Values estimated by a neural network for real and hypothetical materials (not calculations)

Hf3Ni4Ge4 (space group Immm), neutral Ge vacancy, Ge-rich
functional: ML-DFT (r2SCAN)
formation energy E_f: 2.60 eV

K4TlY3O8 (space group R-3m), neutral O vacancy, O-rich
functional: ML-r2SCAN+U
formation energy E_f: 3.61 eV

Mg2TeS (space group Cm), neutral S vacancy, S-rich
functional: ML-r2SCAN+rVV10
formation energy E_f: 4.70 eV

Zr2NbSe6 (space group P-31m), neutral Nb vacancy, Nb-rich
functional: ML-DFT (r2SCAN)
formation energy E_f: 3.62 eV